Estimated by a model fitted to DFT

Q: What does ML-DFT-HSE06 give for Na_i–As_N in wurtzite AlN?
A: The association energy for As_N^{0} + Na_i^{-} -> (As_N–Na_i)^{-} (positive = bound) is 0.79 eV.

Task: estimate the ML-estimated DFT-HSE06 result for Mn_i–Zn_Hf in HfSiO4 in I4_1/amd.
Answer: association energy for Zn_Hf^{2-} + Mn_i^{3+} -> (Zn_Hf–Mn_i)^{+} (positive = bound) 3.74 eV

Task: estimate the surrogate DFT-HSE06 result for the complex formed by boron incorporated on the copper sublattice and nitrogen incorporated on the oxygen sublattice in cuprite (Cu2O).
Answer: association energy for p-type limit, EF = Ev (positive = bound) 1.32 eV

Task: estimate the surrogate DFT-HSE06 result for Sc_In–F_O in InGaZnO4 in P2/m (an ordered alloy).
Answer: association energy for p-type limit, EF = Ev (positive = bound) 0.11 eV

Q: What does estimated DFT-HSE06 give for a vacancy of O next to interstitial Cu in rutile SnO2 in P42/mnm?
A: The association energy for neutral defects (positive = bound) is 1.07 eV.

Q: What does surrogate DFT-HSE06 give for Bi on Ge's site next to Cl on Ge's site in diamond-cubic Ge in Fd-3m?
A: The association energy for Bi_Ge^{+} + Cl_Ge^{-} -> (Bi_Ge–Cl_Ge)^{0} (positive = bound) is 1.4 eV.

Task: estimate the surrogate DFT-HSE06 result for Cu on Zn's site next to Sc on Zn's site in wurtzite ZnO in P63mc.
Answer: association energy for Cu_Zn^{0} + Sc_Zn^{+} + e⁻ -> (Cu_Zn–Sc_Zn)^{0} (positive = bound) 0.4 eV

Task: estimate the ML-estimated DFT-HSE06 result for Mo_In–Ba_In in bixbyite In2O3.
Answer: association energy for Ba_In^{-} + Mo_In^{2+} -> (Ba_In–Mo_In)^{+} (positive = bound) 0.94 eV

Task: estimate the ML-DFT-HSE06 result for Pd on Si's site next to Sb on Si's site in 3C-SiC in F-43m.
Answer: association energy for neutral defects (positive = bound) 1.66 eV

Q: What does ML-estimated DFT-HSE06 give for Sn on Al's site next to interstitial O in alpha-Al2O3 in R-3c?
A: The association energy for p-type limit, EF = Ev (positive = bound) is -0.44 eV.

Task: estimate the ML-predicted DFT-HSE06 result for Li_Zr–Cl_O in baddeleyite (ZrO2).
Answer: association energy for Cl_O^{+} + Li_Zr^{3-} -> (Cl_O–Li_Zr)^{2-} (positive = bound) 2.11 eV

Task: estimate the ML-DFT-HSE06 result for Li_i–V_O in beta-Ga2O3 in C2/m.
Answer: association energy for V_O^{0} + Li_i^{+} -> (V_O–Li_i)^{+} (positive = bound) 0.17 eV

Task: estimate the estimated DFT-HSE06 result for Hf_Si–B_Si in α-quartz SiO2.
Answer: association energy for B_Si^{-} + Hf_Si^{0} -> (B_Si–Hf_Si)^{-} (positive = bound) 0.31 eV

Q: What does surrogate DFT-HSE06 give for Fe on Ga's site next to Sn on Ga's site in zinc-blende GaSb in F-43m?
A: The association energy for Fe_Ga^{-} + Sn_Ga^{+} -> (Fe_Ga–Sn_Ga)^{0} (positive = bound) is 0.25 eV.

Q: What does estimated DFT-HSE06 give for N_i–Li_Ga in cubic GaAs?
A: The association energy for Li_Ga^{-} + N_i^{+} -> (Li_Ga–N_i)^{0} (positive = bound) is 1.27 eV.

Task: estimate the ML-estimated DFT-HSE06 result for O_i–Be_La in hexagonal La2O3 in P-3m1.
Answer: association energy for Be_La^{-} + O_i^{2-} -> (Be_La–O_i)^{3-} (positive = bound) 0.37 eV

Q: What does surrogate DFT-HSE06 give for Ge_Si–Ga_Si in beta-Si3N4 in P6_3/m?
A: The association energy for neutral defects (positive = bound) is -0.02 eV.

Task: estimate the ML-DFT-HSE06 result for Co_i–La_Hf in monoclinic HfO2.
Answer: association energy for neutral defects (positive = bound) 3.87 eV

Q: What does surrogate DFT-HSE06 give for N_i–Zr_Cd in cubic CdTe?
A: The association energy for neutral defects (positive = bound) is 1.9 eV.

Q: What does surrogate DFT-HSE06 give for F_i–V_Ga in cubic GaP?
A: The association energy for V_Ga^{0} + F_i^{0} -> (V_Ga–F_i)^{0} (positive = bound) is 2.03 eV.

Q: What does surrogate DFT-HSE06 give for Mo on Ti's site next to Nb on Ti's site in rutile TiO2 in P42/mnm?
A: The association energy for Mo_Ti^{0} + Nb_Ti^{+} -> (Mo_Ti–Nb_Ti)^{+} (positive = bound) is 0.03 eV.

Q: What does ML-predicted DFT-HSE06 give for F_i–C_F in α-CaF2?
A: The association energy for C_F^{0} + F_i^{-} -> (C_F–F_i)^{-} (positive = bound) is 1.31 eV.

Q: What does estimated DFT-HSE06 give for Cl_i–Al_Ga in hexagonal GaN?
A: The association energy for Al_Ga^{0} + Cl_i^{-} -> (Al_Ga–Cl_i)^{-} (positive = bound) is 0.33 eV.

Q: What does ML-estimated DFT-HSE06 give for Sr_Si–La_Si in sinoite (Si2N2O)?
A: The association energy for La_Si^{+} + Sr_Si^{0} -> (La_Si–Sr_Si)^{+} (positive = bound) is 1.88 eV.